Machine-learning estimates, not calculations

ML-predicted HSE06 gives Li at the In position complexed with a vacancy on the In sublattice in bixbyite In2O3 a pairing energy (energy released on pairing) for Fermi energy at the conduction band edge of -0.85 eV.

ML-predicted HSE06 predicts that Sb on Ga's site next to Si on Ga's site in wurtzite GaN (P63mc) (remark: shallow levels aren't counted) has a (2+/+) thermodynamic transition level above the valence band edge of 2.98 eV.

ML-predicted HSE06 predicts that Fe on Ga's site next to Ti on Ga's site in β-Ga2O3 (C2/m) has a pairing energy (energy released on pairing) for Fermi energy at the conduction band edge of 0.04 eV.

ML-estimated HSE06 gives a Si-on-O antisite defect complexed with Y at the Si position in α-quartz SiO2 (P3221) (remark: shallow levels aren't counted) a (3+/2+) thermodynamic transition level above the valence band edge of 1.71 eV.

surrogate HSE06 predicts that Cl on Te's site next to interstitial Li in zinc-blende CdTe (F-43m) has a pairing energy (energy released on pairing) for Cl(Te)^+ + Li(i)^+ ⇌ (Cl(Te)-Li(i))^2+ of -0.23 eV.

estimated HSE06 gives Fe at the Al position complexed with Ga at the Al position in wurtzite AlN (P63mc) (remark: shallow levels aren't counted) a (0/−) thermodynamic transition level above the valence band edge of 3.39 eV.

ML-estimated HSE06 predicts that C at the O position complexed with a F interstitial in corundum (Al2O3) has a pairing energy (energy released on pairing) for C(O)^3+ + F(i)^- ⇌ (C(O)-F(i))^2+ of 3.34 eV.

ML-r2SCAN gives interstitial Zr (Zr(i)) diffusion in zinc-blende GaSb (net charge +4) a migration barrier of 1.77 eV.

surrogate HSE06 predicts that N on O's site next to a vacancy of Hf in HfO2 (Pca21) (remark: shallow levels aren't counted) has a (3−/5−) thermodynamic transition level above the valence band edge of 3.08 eV.

ML-predicted HSE06 predicts that Fe at the Si position complexed with Zn at the Si position in Si2N2O (Cmc21) has a pairing energy (energy released on pairing) for Fe(Si)^2- + Zn(Si)^2- ⇌ (Fe(Si)-Zn(Si))^4- of -2.09 eV.

ML-predicted HSE06 predicts that P on O's site next to interstitial K in tetragonal SrTiO3 (I4/mcm) has a pairing energy (energy released on pairing) for neutral defects of 1.5 eV.

estimated HSE06 predicts that a Co interstitial complexed with a Fe interstitial in 2H-MoS2 has a pairing energy (energy released on pairing) for Co(i)^+ + Fe(i)^2+ ⇌ (Co(i)-Fe(i))^3+ of -0.65 eV.

ML-HSE06 gives In at the Si position complexed with Zr at the Si position in beta-Si3N4 a pairing energy (energy released on pairing) for neutral defects of 0.08 eV.

ML-estimated HSE06 gives Mg at the B position complexed with a Na interstitial in h-BN a pairing energy (energy released on pairing) for Fermi energy at mid-gap of 2.13 eV.

estimated HSE06 predicts that Ba at the C position complexed with Nb at the C position in 4H-SiC has a pairing energy (energy released on pairing) for Ba(C)^2- + Nb(C)^+ ⇌ (Ba(C)-Nb(C))^- of 1.44 eV.

surrogate HSE06 predicts that Si at the Ga position complexed with a Be interstitial in cubic GaAs (remark: shallow levels aren't counted) has a (3+/+) thermodynamic transition level below the conduction band edge of 0.86 eV.